Estimates, from a fitted model

For each compound: ML-estimated modulus of compression [GPa]; ML-estimated atomic volume [Å³]
Ti0.3Ir0.7O2: 278 10.60
CrS2 (chromium disulfide): 59 16.58
MgHfZrNb: 88 21.3
Ni2Mo3Ta: 252 14.29
Sr0.18Cd0.82FeO2: 141 12.14
In8Se: 39.4 26.6
LaAgO3F: 89 14.49
Al2CuSe4: 49.5 22.8